Learned estimates of DFT results

| Crystal | Symmetry | Theory | Fröhlich α (electrons) |
|---|---|---|---|
| potassium aluminum molybdate | P2/c | ML-r2SCAN | 8 |